{"formula": "AlZn2SbSe2", "sg": "C222, no. 21", "xc": "ML-DFT (r2SCAN)", "shear modulus μ [GPa]": 29.2}
{"formula": "ScB", "sg": "Pnma, no. 62", "xc": "ML-DFT-PBEsol", "predicted bandgap energy [eV]": 0.00}
{"formula": "BeSn2N2", "sg": "P63/mmc", "case": "N vacancy", "xc": "ML-r2SCAN with HSE06 band edges", "remark": "further charges may be stable", "charge-state transition level (+1/0) referenced to the VBM [eV]": 0.94}
{"formula": "PrInCa2O5", "sg": "P2/m, no. 10", "case": "carriers: holes", "xc": "ML-HSE06 with spin-orbit coupling where it matters, averaged at 300 K, over all directions", "average effective mass of holes with the HSE06 hybrid functional [m_e]": 1.49}
{"formula": "Mn3Ir on amorphous HfO2 with 7 O/nm² between them", "xc": "ML-DFT (r2SCAN)", "remark": "a learned potential made the glass; this method failed a lab check", "effective work function [eV]": 4.96}
{"formula": "Cs5NiO4", "sg": "P21/c", "xc": "ML-r2SCAN+U and HSE06", "clamped-ion dielectric permittivity ε(∞)": 3.40}
{"formula": "Ir", "sg": "P63/mmc", "case": "dilute Pt solute", "xc": "ML-DFT (r2SCAN)", "solution energy referenced to the solute's elemental chemical potential [eV]": 0.25}
{"formula": "trigonal CaMg2Sb2(0001) on tetragonal Li2CN2(100)", "xc": "ML-r2SCAN+rVV10 with HSE06 band edges", "VBO (CaMg2Sb2 − Li2CN2) [eV]": 2.87}